At the ML-r2SCAN shifted to the HSE06 gap level, YAc(AsO4)2 [I-4m2] shows an optical birefringence at 589 nm of 0.084. According to ML-r2SCAN+rVV10 shifted to the HSE06 gap, Si16H16V2O4 [P-1] has an optical birefringence at 589 nm of 0.41.